Task: estimate the ML-r²SCAN result for PrPO4 (Pbcn).
Answer: electronic permittivity by r2SCAN 3.25

Q: What does ML-r²SCAN give for ordered Ba₀.₅Sr₀.₅CeTe₁.₅Se₁.₅Au (Cmcm)?
A: The electronic permittivity by r2SCAN is 8.2.

Task: estimate the ML-r²SCAN result for Cu₂In₂S₅Sn (P1).
Answer: electronic permittivity 9.0

Task: estimate the ML-r²SCAN result for As₂NbO₈Tl (Pna2₁).
Answer: electronic permittivity 3.69

Q: What does ML-HSE give for Sc2Te5O13 (P-1)?
A: The electronic permittivity is 4.33.

Q: What does ML-HSE give for AlFeMnO₄ (Imma)?
A: The electronic permittivity is 4.23.

Q: What does ML-HSE give for Al2Te2O9 (P21/c)?
A: The electronic permittivity is 3.56.

Task: estimate the ML-HSE result for LaVO4 (P3221).
Answer: electronic permittivity 3.82